Estimates for ideal, clean interfaces

| compound | functional | remark | work of separation [J/m²] |
|---|---|---|---|
| Ag(111) on SnO2(101) (rutile structure) | estimated r2SCAN+rVV10 | this method failed a lab check: a work of adhesion's change between two substrates | 1.29 |
| SrTl(110) [Pm-3m]/Gd2BiO2(103) [I4/mmm] interface | estimated r2SCAN+rVV10 | - | 1.23 |